P42/nmc HfO2(001) on Pm-3m ScRh3(110) was studied in ML-r²SCAN+rVV10 (remark: this method failed a lab check), where its work of separation equals 2.4 J/m².